## Fd-3m C(110) on P42/mnm SnO2(110)
ML-r²SCAN+rVV10 results
remark: this method failed a lab check
work of separation: 1.57 J m-2

## Pd5Al (Cmmm)
ML-PBEsol results
ρ(300 K): 11.0 μΩ cm

## monoclinic AgPtSO$_{6}$(112) slab (C2/c, monoclinic), from the bulk band edges
ML-r2SCAN results
E$_{vac}$ − E$_{VBM}$: 6.93 eV

## monoclinic Mg$_{5}$NpAs$_{5}$ (C2/m, monoclinic)
ML-r2SCAN results
estimated electronic band gap: 0.10 eV

## monoclinic Li$_{3}$SnP$_{7}$ (P2$_{1}$/m, monoclinic), Sn vacancy
ML-HSE06 results
remark: further charges may be stable
E(1-/0) - E$_{VBM}$: 0.68 eV

## hexagonal Nb$_{3}$ZnC$_{2}$ (P6$_{3}$/mmc, hexagonal)
ML-r2SCAN results
estimated electronic band gap: 0.00 eV

## non-crystalline As$_{66}$Te$_{34}$
ML-r²SCAN+rVV10 results
remark: a learned potential made the glass
density: 5.19 g cm⁻³

## film of cubic SrF$_{2}$(110) on tetragonal MnF$_{2}$(110), lattice match 2
ML-r²SCAN+rVV10 results
remark: this method failed a lab check
work of separation: 0.67 J m-2